# Output of a DFT surrogate for materials that may not exist (not first-principles results)

ML-HSE06 with spin–orbit coupling predicts that In0.4375Al0.5625As0.4375P0.5625/Ga0.0625Al0.9375P on In0.125Ga0.875As(001) (remark: this method failed a lab check) has an electron barrier from the first layer into the second of -0.50 eV.
ML-HSE06 with spin–orbit coupling predicts that Zn0.5Cd0.5S0.1875Se0.5625Te0.25/In0.625Al0.375As0.875P0.125 on GaAs(001) (remark: this method failed a lab check) has an electron barrier from the first layer into the second of 0.22 eV.
ML-HSE06 with spin–orbit coupling predicts that Zn0.3125Cd0.6875Se/In0.4375Ga0.5625As on Al0.25Ga0.75P(110) (remark: this method failed a lab check) has an electron barrier from the first layer into the second of 0.21 eV.
ML-HSE06 with spin–orbit coupling gives ZnTe0.6875Se0.3125/MgTe0.4375S0.5625 on InP(001) (remark: this method failed a lab check) an electron barrier from the first layer into the second of 0.27 eV.
ML-HSE06 with spin–orbit coupling gives In0.625Al0.1875Ga0.1875As/Ge on GaSb(001) (remark: this method failed a lab check) an electron barrier from the first layer into the second of -0.15 eV.
ML-HSE06 with spin–orbit coupling predicts that InSb0.125As0.875/Al0.5625In0.4375As on In0.875Ga0.125As(001) (remark: this method failed a lab check) has an electron barrier from the first layer into the second of 0.71 eV.
ML-HSE06 with spin–orbit coupling predicts that In0.1875Ga0.8125As0.5625P0.4375/Al0.4375Ga0.5625As0.75Sb0.25 on GaAs(110) (remark: this method failed a lab check) has an electron barrier from the first layer into the second of 0.19 eV.
ML-HSE06 with spin–orbit coupling gives InAs/GaSb0.4375As0.5625 on GaSb(001) (remark: this method failed a lab check) an electron barrier from the first layer into the second of 0.39 eV.
ML-HSE06 with spin–orbit coupling predicts that InP/Ga0.4375Al0.5625As on InAs(001) (remark: this method failed a lab check) has an electron barrier from the first layer into the second of 0.31 eV.
ML-HSE06 with spin–orbit coupling gives Al0.125Ga0.875As0.5P0.5/AlP on GaAs(001) (remark: this method failed a lab check) an electron barrier from the first layer into the second of -0.58 eV.
ML-HSE06 with spin–orbit coupling gives GaSb0.5As0.5/GaSb0.6875As0.3125 on ZnS0.375Te0.625(110) (remark: this method failed a lab check) an electron barrier from the first layer into the second of 0.12 eV.
ML-HSE06 with spin–orbit coupling predicts that In0.375Ga0.625As0.125Sb0.875/Zn0.4375Mg0.5625S0.6875Te0.3125 on GaSb(001) (remark: this method failed a lab check) has an electron barrier from the first layer into the second of 0.47 eV.
ML-HSE06 with spin–orbit coupling gives In0.3125Al0.0625Ga0.625As0.8125Sb0.1875/In0.6875Al0.3125As0.25P0.75 on InP(110) (remark: this method failed a lab check) an electron barrier from the first layer into the second of 0.35 eV.
ML-HSE06 with spin–orbit coupling predicts that CdTe/Cd0.625Zn0.375Te on InP(001) (remark: this method failed a lab check) has an electron barrier from the first layer into the second of 0.29 eV.
ML-HSE06 with spin–orbit coupling gives CdS0.75Te0.25/In0.1875Al0.8125As0.125Sb0.875 on InAs(001) (remark: this method failed a lab check) an electron barrier from the first layer into the second of 1.12 eV.
ML-HSE06 with spin–orbit coupling predicts that Ga0.125Al0.875Sb/GaSb0.4375As0.5625 on AlAs0.1875Sb0.8125(001) (remark: this method failed a lab check) has an electron barrier from the first layer into the second of -0.86 eV.
ML-HSE06 with spin–orbit coupling gives Si/AlAs0.8125P0.125Sb0.0625 on Zn0.0625Cd0.9375S(001) (remark: this method failed a lab check) an electron barrier from the first layer into the second of 0.57 eV.
ML-HSE06 with spin–orbit coupling predicts that Ga0.625In0.375As/AlP0.875As0.125 on InP(001) (remark: this method failed a lab check) has an electron barrier from the first layer into the second of 0.27 eV.
ML-HSE06 with spin–orbit coupling predicts that In0.125Al0.375Ga0.5As0.125Sb0.875/Al0.375In0.625As on InAs(001) (remark: this method failed a lab check) has an electron barrier from the first layer into the second of -0.66 eV.
ML-HSE06 with spin–orbit coupling predicts that GaSb/In0.375Al0.5Ga0.125As on In0.75Al0.25As(001) (remark: this method failed a lab check) has an electron barrier from the first layer into the second of -0.40 eV.
ML-HSE06 with spin–orbit coupling gives In0.9375Al0.0625As0.8125Sb0.1875/InAs on AlAs0.625Sb0.375(001) (remark: this method failed a lab check) an electron barrier from the first layer into the second of -0.13 eV.
ML-HSE06 with spin–orbit coupling gives CdTe/ZnTe on CdTe(001) (remark: this method failed a lab check) an electron barrier from the first layer into the second of 0.36 eV.
ML-HSE06 with spin–orbit coupling predicts that InAs/GaSb0.1875As0.8125 on GaSb(001) (remark: this method failed a lab check) has an electron barrier from the first layer into the second of 0.21 eV.
ML-HSE06 with spin–orbit coupling gives In0.5625Al0.125Ga0.3125As/AlP0.8125As0.1875 on GaAs(001) (remark: this method failed a lab check) an electron barrier from the first layer into the second of 0.06 eV.